YLaGa3 in I-4m2 by ML-r²SCAN -> reflectance (550 nm) 47.3 %
Ca8LaZr3Cu5 in I41/amd by ML-r²SCAN -> reflectance (550 nm) 58.5 %
ZrRh4In3 in P1 by ML-r²SCAN -> reflectance (550 nm) 50.3 %
TiZn3Ga in Cmcm by ML-r²SCAN -> reflectance (550 nm) 49.4 %